A fitted model's guesses for possibly hypothetical materials

ML-HSE06 on a learned potential's paths run on Te (P3121), Te migration by the vacancy mechanism, path: the easiest finished: migration barrier = 0.30 eV
ML-r2SCAN on a learned potential's paths run on monoclinic Al6Cr2C3 (P2/c, no. 13), chromium vacancy (V_Cr) diffusion, path: the easiest finished: migration barrier = 2.90 eV
ML-HSE06 on a learned potential's paths run on monoclinic BaSO3 (Pm, no. 6), migration of the barium interstitial, ion charge: 2, path: the easiest finished: migration barrier = 0.61 eV
ML-HSE06 on a learned potential's paths run on triclinic Mg8ZrAl4O16 (P-1, no. 2), migration of the magnesium interstitial, ion charge: 2, path: the easiest finished: migration barrier = 1.50 eV